NbRh2Al9 (space group Pm-3n) was studied in ML-r2SCAN, where its D(EF) equals 0.322 per eV per atom.